Surrogate-model predictions

- film of Os(0001) on rutile-structured GeO<sub>2</sub>(100): estimated r2SCAN+rVV10 (remark: this method failed a lab check: a work of adhesion's change between two substrates) work of separation 1.34 J/m²
- Fe(110) (Im-3m) on Xe(100) (Fm-3m): estimated r2SCAN+rVV10 (remark: this method failed a lab check: work of separation) work of separation 0.25 J/m²
- Ir<sub>2</sub>Si(100) (Pnma) on ZrSe<sub>3</sub>(001) (P2<sub>1</sub>/m): estimated r2SCAN+rVV10 (remark: this method failed a lab check: work of separation) work of separation 1.91 J/m²
- MoO<sub>2</sub>(001) (P4<sub>2</sub>/mnm) on Ca<sub>3</sub>PN(110) (Pm-3m): estimated r2SCAN+rVV10 (remark: this method failed a lab check: work of separation) work of separation 1.77 J/m²
- Ti<sub>3</sub>B<sub>4</sub>(001) (Immm) on V<sub>5</sub>Si<sub>3</sub>(101) (I4/mcm): estimated r2SCAN+rVV10 work of separation 4.3 J/m²
- TaGe<sub>2</sub>(10-10) (P6<sub>2</sub>22) on FeP<sub>2</sub>(010) (Pnnm): estimated r2SCAN+rVV10 (remark: this method failed a lab check: work of separation) work of separation 2.69 J/m²
- film of Pd(111) on Si<sub>2</sub>N<sub>2</sub>O(010): estimated r2SCAN+rVV10 (remark: this method failed its lab check) work of separation 2.13 J/m²
- P63/mmc C(0001) on R-3m NaHF2(11-20): estimated r2SCAN+rVV10 (remark: this method failed a lab check: work of separation) work of separation 0.23 J/m²
- GdTaO<sub>4</sub>(001) (P2/c) on B(11-20) (R-3m): estimated r2SCAN+rVV10 work of separation 1.69 J/m²
- PrB<sub>6</sub>(111) (Pm-3m) on Pd<sub>4</sub>Se(100) (P-42<sub>1</sub>c): estimated r2SCAN+rVV10 work of separation 3.08 J/m²
- P63/mmc Tc(0001) on I4/mmm WSi2(001): estimated r2SCAN+rVV10 work of separation 4.5 J/m²
- La(0001) (P6<sub>3</sub>/mmc) on CdS(11-20) (P6<sub>3</sub>mc): estimated r2SCAN+rVV10 (remark: this method failed a lab check: work of separation) work of separation 1.95 J/m²